Machine-learning estimates, not calculations

TiB2(10-12) [P6/mmm]/Ni3Se2(10-11) [R32] stack / ML-predicted r²SCAN+rVV10 / ideal work of separation (W_sep) 2.93 J/m2
ZrSi2(001) [Cmcm]/CsBr(110) [Pm-3m] stack / ML-predicted r²SCAN+rVV10 (remark: this method failed a lab check: work of separation) / ideal work of separation (W_sep) 0.5 J/m2
RuAl(111) [Pm-3m]/GeTe(111) [Fm-3m] stack / ML-predicted r²SCAN+rVV10 (remark: this method failed a lab check: work of separation) / ideal work of separation (W_sep) 3.34 J/m2
Fd-3m ZnGa2O4(100) on P4/nmm SrHCl(001) / ML-predicted r²SCAN+rVV10 / ideal work of separation (W_sep) 1.04 J/m2
Pd2Si(11-21) [P-62m]/LiCoO2(0001) [R-3m] stack / ML-predicted r²SCAN+rVV10 (remark: this method failed a lab check: work of separation) / ideal work of separation (W_sep) 1 J/m2
VP(10-10) [P63/mmc]/TaN(10-10) [P-6m2] stack / ML-predicted r²SCAN+rVV10 / ideal work of separation (W_sep) 1.26 J/m2
Fm-3m TiN(100) on Fm-3m CrN(100) / ML-predicted r²SCAN+rVV10 (remark: this method failed a lab check: work of separation) / ideal work of separation (W_sep) 4.05 J/m2
YPt2(110) [Fd-3m]/Mg(0001) [P63/mmc] stack / ML-predicted r²SCAN+rVV10 / ideal work of separation (W_sep) 2.68 J/m2
TaB(001) [Cmcm]/Co(111) [Fm-3m] stack / ML-predicted r²SCAN+rVV10 / ideal work of separation (W_sep) 4.31 J/m2
AgBr(100) [Fm-3m]/Ba2ZrO4(001) [I4/mmm] stack / ML-predicted r²SCAN+rVV10 / ideal work of separation (W_sep) 0.89 J/m2
PtSi(100) [Pnma]/CuAu3(100) [Pm-3m] stack / ML-predicted r²SCAN+rVV10 / ideal work of separation (W_sep) 2.85 J/m2
Ba2OTe(001) [P4/nmm]/Si(111) [Fd-3m] stack / ML-predicted r²SCAN+rVV10 / ideal work of separation (W_sep) 0.79 J/m2